Rough figures, taken from calculations and perturbed at random

crystal & space group & case & functional & remark & result \\
\hline
zircon (ZrSiO$_4$) & - & N$_{O}$-Y$_{Zr}$ associate & approximate hybrid DFT (HSE06) & N_O–Y_Zr(+4) may not be converged; the host may rearrange around N_O–Y_Zr(+4); N_O(+5) can rearrange into a lower defect; N_O(+5) may not be converged; the host may rearrange around N_O(+5) & binding energy of the complex (positive = bound) for p-type limit, E$_F$ = E$_v$ 1.45 eV \\
diamond-cubic silicon & - & migration of the La interstitial, triply positive & approximate hybrid DFT (HSE06) & At the highest saddle the closed shell isn't the lowest electronic state; If the spin changes on the way, to 2 unpaired electrons, the barrier in r2SCAN could be as low as 0.94 eV; If the spin changes on the way, to 2 unpaired electrons, the barrier in HSE06 could be as low as 1.17 eV & migration barrier in all three dimensions 1.64 eV \\
hexagonal lanthanum oxide & - & migration of the P interstitial, net charge +5 & approximate DFT (r2SCAN) & The lowest form's or the saddle's largest moves, in the smaller cell and then in HSE06, add up to over 0.8 Å, so HSE06's value is less sure & migration barrier within the (0 0 1) plane 2.48 eV \\
4H-silicon carbide & P6$_3$mc, hexagonal & complex of B at the C position and vanadium at the Si position & approximate hybrid DFT (HSE06) & - & acceptor ionization energy (0/-1) 1.78 eV \\